Values estimated by a neural network for possibly hypothetical materials (not simulated directly).

ML-r2SCAN meta-GGA gives YLaSb2 [R-3m] a R_min at the reflectivity dip of 36.0 %. ML-r2SCAN meta-GGA gives Fe₆Ge₅ [C2/m, #12] a R_min at the reflectivity dip of 46.6 %.